Surrogate-model predictions

With ML-estimated r2SCAN+rVV10, we obtain for Fm-3m BaF2(110) on Fm-3m MnS(100) a work of interfacial separation of 0.59 J/m². Calculations on MoB2(10-14) on top of K3Sb(0001) with ML-estimated r2SCAN+rVV10 (remark: this method failed a lab check: work of separation) yield a work of interfacial separation of 0.86 J/m². With ML-estimated r2SCAN+rVV10, we obtain for Fm-3m Fe3Si(100) on Fd-3m Si(110) (remark: this method failed a lab check: work of separation) a work of interfacial separation of 3.84 J/m². Calculations on In(101) on top of Ti2N(110) with ML-estimated r2SCAN+rVV10 yield a work of interfacial separation of 3.14 J/m². With ML-estimated r2SCAN+rVV10, we obtain for a Fe(110) coating on ReO3(110) (rhenium trioxide structure) (remark: this method has passed no lab check, and failed one on pairs that react) a work of separation (WoS) of 1.5 J/m². With ML-estimated r2SCAN+rVV10, we obtain for CoSi(100) on top of Ga3PO7(11-20) (remark: this method failed a lab check: work of separation) a work of interfacial separation of 2.33 J/m². With ML-estimated r2SCAN+rVV10, we obtain for tetragonal ZrO2(101) on top of hexagonal BN(0001) a work of interfacial separation of 0.36 J/m². With ML-estimated r2SCAN+rVV10, we obtain for NbP(101) on top of ZnRh2O4(110) (remark: this method failed a lab check: work of separation) a work of interfacial separation of 3.87 J/m².